Approximate values from a learned model for materials that may not exist (not simulated directly):

When Ga2SiAs2S8 (P4/mmm) (at 300 K) is calculated with ML-r2SCAN+rVV10, the κ_L (isotopically pure) is 1.91 W m-1 K-1.